A fitted model's guesses for known or invented materials

F-43m ZnTe(110) on F-43m SiGe(110) by ML-r²SCAN+rVV10 with HSE06 band edges -> valence-band edge of ZnTe above that of SiGe -0.78 eV
SiGe (Ge fraction 0.25)/SiGe (Ge fraction 0.28125) on a (110) Ge substrate by ML-HSE06 + SOC (remark: this method failed a lab check) -> conduction-band edge of Si0.71875Ge0.28125 above that of Si0.75Ge0.25 0.02 eV
Rb2Na2PoO5 (P-1, No. 2) by ML-HSE06 -> estimated band-gap energy 2.74 eV
amorphous Sb31Ge25Ga18S26 by ML-r²SCAN with HSE06's shift (remark: a learned potential made the glass; this method failed a lab check) -> estimated optical gap E_opt from Tauc extrapolation 0.43 eV
Bi3S4Br (P2_1/m, No. 11) by ML-r²SCAN -> optical dielectric constant 8.9
Cu2SiSeS2 (Imm2, No. 44), antisite sulfur on the selenium sublattice, at the chemical potential limit most favorable to the defect by ML-r²SCAN with HSE06 band edges (remark: further charges may be stable) -> defect formation energy E^f for a mid-gap Fermi level 0.06 eV
K21Fe8Sb3O27 (Pmmn, No. 59) by ML-r²SCAN+U -> E_f -1.76 eV atom⁻¹
La3YAl2Se2 (Imm2) by ML-r²SCAN+rVV10 -> E_f -1.32 eV atom⁻¹
ZnTe/InAlAs (In fraction 0.3125) on a (001) InP substrate by ML-HSE06 + SOC (remark: this method failed a lab check) -> valence-band edge of ZnTe above that of In0.3125Al0.6875As 0.38 eV
Zr3Cu (Pm-3n, No. 223) by ML-r²SCAN -> plasma frequency 3.80 eV
Cr3NaO (Cmcm), (010) surface by ML-r²SCAN -> workfunction 2.69 eV
Fm-3m Ir(110) on I41/a CaWO4(001) by ML-r²SCAN+rVV10 with HSE06 band edges (remark: this method failed a lab check) -> electron barrier height 1.48 eV
melt-quenched amorphous scandium magnesium oxynitride (Mg/(Sc+Mg) = 0.49, N/(N+O) = 0.2) by an ML model of a learned potential -> mass density ρm 3.49 g cm⁻³
Ta2Nb3In5F40 (P-1, No. 2) by ML-r²SCAN -> elastic shear modulus 17.2 GPa
TiSn3O8 (Immm, No. 71), interstitial hydrogen by an ML model of the study of a defect (r²SCAN, against HSE06's band edges) (remark: further charges may be stable) -> mid-gap defect formation energy in the most favourable chemical-potential limit -0.17 eV
Ga2VO4 (Pma2, No. 28) by ML-r²SCAN+U -> B0 172 GPa